According to ML-r²SCAN, Fr2VOF5 in I4mm has a conduction-band effective mass of 34 mₑ.
According to ML-r²SCAN, Y3AsO6 in R-3 has a conduction-band effective mass of 2.4 mₑ.